ScHf3Zr2 in P-62m, (11-21) surface; ML-RPBE; RPBE-calculated adsorption energy E_ads for CO: -3.22 eV
monoclinic Rb3GeS3 (101) surface in Cc; ML-RPBE; RPBE-calculated adsorption energy E_ads for OH: 0.32 eV
tetragonal PtPd15P4 (115) surface in P4/mmm; an ML model of the study of adsorption in HSE06 (starting from r2SCAN's structures); E_ads of OH (HSE06): 0.13 eV
monoclinic BaB2S4 (001) surface in P21/c; an ML model of the study of adsorption in HSE06+D4 (starting from r2SCAN+rVV10's structures); ΔE_ads(CO) at the HSE06-D4 level: -0.44 eV
NiPd in P4/mmm, (113) surface; ML-r2SCAN; CO adsorption energy (r2SCAN): -1.84 eV
orthorhombic Ga2Pt3Ni2 (130) surface in Ibam; ML-RPBE; ΔE_C (RPBE): 2.22 eV
rhombohedral CaLa3N4 (01-18) surface in R-3m; ML-RPBE; ΔE_H (RPBE): -1.30 eV
monoclinic Sc6As2PSe3 (010) surface in C2/m; an ML model of the study of adsorption in HSE06+D4 (starting from r2SCAN's structures); ΔE_S* (HSE06+D4): -1.39 eV
trigonal Cu6AsP2 (0001) surface in P-3m1; ML-RPBE; ΔE_O (RPBE): 1.23 eV
orthorhombic HfSi (210) surface in Pnma; an ML model of the study of adsorption in HSE06+D4 (starting from r2SCAN's structures); ΔE_ads(CO) at the HSE06-D4 level: -1.36 eV
Ir2Re2Ga in Cmmm, (010) surface; ML-RPBE; ΔE_N (RPBE): 0.30 eV
rhombohedral LuAlB2O6 (10-14) surface in R-3; an ML model of the study of adsorption in HSE06+D4 (starting from r2SCAN's structures); ΔE_ads(NH3) at the HSE06-D4 level: -1.32 eV
cubic SnAlNi2 (110) surface in Fm-3m; ML-RPBE; ΔE_O (RPBE): -0.32 eV
tetragonal InNi2Ir2 (112) surface in P42/mnm; an ML model of the study of adsorption in HSE06 (starting from r2SCAN+rVV10's structures); S adsorption energy (HSE06): -2.16 eV
tetragonal Ga2SrSi2 (001) surface in I4/mmm; ML-r2SCAN; NH3 adsorption energy (r2SCAN): -0.72 eV
orthorhombic Ga5Ru6Mo (010) surface in Cmmm; ML-r2SCAN; OH adsorption energy (r2SCAN): -0.15 eV